Surrogate-model predictions

| formula | case | method | remark | position of the +1/0 level above the VBM [eV] |
|---|---|---|---|---|
| theta-Al2O3 | Li on Al's site next to Y on Al's site | estimated HSE06 | shallow levels aren't counted | 0.69 |